| crystal | symmetry | system | theory | remark | result |
|---|---|---|---|---|---|
| Ge₁₋ₓSnₓ (x = 0.0625)/Si₁₋ₓGeₓ (x = 0.8125) heterojunction on a (001) Si substrate | - | - | ML-HSE06 with spin–orbit coupling | this method failed a lab check | CBO (Si₀.₁₈₇₅Ge₀.₈₁₂₅ − Ge₀.₉₃₇₅Sn₀.₀₆₂₅) 0.0 eV |
| Mg₂Sc₆BAu₄ | R3̄m | - | ML-r2SCAN | - | electron-phonon resistivity at 300 K 78 μΩ·cm |
| NaNbF₆ | P2₁/c | V_F⁰ center, at the F-rich extreme | ML-r2SCAN+rVV10 | - | E_form 5.4 eV |
| TiTa₂Si₈Al | P3m1 | (011̄1) facet | ML-r2SCAN | - | surface formation energy 1.7 J/m2 |
| MoSi₂ (001)/Mg₃P₂ (110) interface | - | - | ML-r2SCAN+rVV10 | this method failed a lab check | interfacial work of separation 1.4 J/m2 |
| AsTeO₄Br | P2₁/m | Agᵢ center | an ML model of the study of a defect (r2SCAN, against HSE06's band edges) | further charges may be stable | mid-gap defect formation energy in the most favourable chemical-potential limit 1.0 eV |
| Li₄HfZrO₆ | C2/c | - | ML-r2SCAN | - | formation energy -3.0 eV atom⁻¹ |
| WCoSi2 | P-6m2 | (10-10) surface | ML-r2SCAN | - | work function φ 4.7 eV |
| RbCa₄Ta₃F₂₄ | P6₃/mmc | Ho_Ca center | ML-HSE06 | further charges may be stable; 4f levels left out | donor level (+1/0) above Ev 6.8 eV |
| Ti₃Pd₅ in contact with AlGaN₂ (0001) | - | - | ML-r2SCAN with HSE06 band edges | this method failed a lab check | Schottky barrier to the conduction band 1.3 eV |
| Mg4Sc7Bi3Ir3O21 | P-1 | - | ML-r2SCAN+rVV10 | - | formation energy -2.7 eV atom⁻¹ |
| α-spodumene (LiAlSi₂O₆) | - | V_Si center | ML-HSE06 | further charges may be stable | donor level (+1/0) above Ev 2.0 eV |
| Si₇CoAlGa | R3m | - | ML-r2SCAN | - | modulus of rigidity (G) 55 GPa |
| Ba₂PtO₄ | P2₁/c | Oᵢ center | ML-DD-RSH-CAM | further charges may be stable | acceptor level (0/-1) above Ev 2.0 eV |
| Cs₄ZnO₃ | P2₁/c | - | ML-r2SCAN+rVV10 | - | compression modulus 27 GPa |
| VNi₁₄Cu | P4/mmm | v_V⁰ center, at the V-rich extreme | ML-r2SCAN | - | E_form 2.5 eV |
| Ir (111)–corundum-structured Ga₂O₃ (0001) interface | - | - | ML-r2SCAN+rVV10 with HSE06 band edges | - | Schottky barrier to the conduction band 2.4 eV |
| NaIn₂SbTe₂ | I4̄m2 | (001) facet, from the bulk band edges | ML-r2SCAN+rVV10 | - | IP 3.5 eV |
| LaSi2 on Ge(111) | - | - | ML-r2SCAN | - | interfacial energy γ -0.1 J/m2 |
| Hf₁₅MoO₃₂ | P1 | - | ML-r2SCAN | without LO-TO splitting | highest phonon wavenumber at q = 0 (without LO–TO splitting) 781 1/cm |
| Pt₃Ge₂ (001)/NaHF₂ (011̄2) interface | - | - | ML-r2SCAN+rVV10 | this method failed a lab check | interfacial work of separation 0.3 J/m2 |
| InₓGa₁₋ₓSb (x = 0.25)/AlSb heterojunction on a (001) InP substrate | - | - | ML-HSE06 with spin–orbit coupling | this method failed a lab check | CBO (AlSb − In₀.₂₅Ga₀.₇₅Sb) 0.1 eV |
| TlTi₂CO₂ | P6₃/mmc | - | ML-r2SCAN+rVV10 | - | formation energy -1.9 eV atom⁻¹ |
| film of NiSi (011) on CdO (100) | - | - | ML-r2SCAN+rVV10 with HSE06 band edges | this method failed a lab check | Schottky barrier to the conduction band -1.1 eV |